Estimated by a model fitted to DFT

{"formula": "silica(001) (P4₁2₁2)/rhombohedral Sb₂Te₂Se(0001)", "xc": "ML-predicted r²SCAN+rVV10", "work of separation [J/m²]": 0.6}
{"formula": "orthorhombic molybdenum diphosphide (010)/hexagonal Pt₂Si₃(0001)", "xc": "ML-predicted r²SCAN+rVV10", "work of separation [J/m²]": 1.6}
{"formula": "L12 HfIr₃(100)/rutile iridium oxide (101)", "xc": "ML-predicted r²SCAN+rVV10", "work of separation [J/m²]": 4.5}
{"formula": "hexagonal technetium(101̄0)/tetragonal pentatungsten trisilicide (110)", "xc": "ML-predicted r²SCAN+rVV10", "work of separation [J/m²]": 5}
{"formula": "hexagonal Zr₅Ge₃(0001)/body-centered tetragonal indium(001)", "xc": "ML-predicted r²SCAN+rVV10", "work of separation [J/m²]": 2.4}
{"formula": "tetragonal dicobalt boride (110)/cubic HfW₂(111)", "xc": "ML-predicted r²SCAN+rVV10", "work of separation [J/m²]": 5.2}
{"formula": "orthorhombic Ru₅Si₃(010)/rhombohedral antimony(011̄5)", "xc": "ML-predicted r²SCAN+rVV10", "work of separation [J/m²]": 2.3}
{"formula": "L21 Co₂FeAl(111)/trigonal strontium metaantimonate (112̄0)", "xc": "ML-predicted r²SCAN+rVV10", "remark": "this method failed a lab check: work of separation", "work of separation [J/m²]": 2.6}